ML estimates for materials that may not exist:

Calculations on Ir(111) on HfGeO4(112) (scheelite structure) with ML-r2SCAN+rVV10 with HSE06 band edges yield an Ec − EF at the interface of 3.15 eV.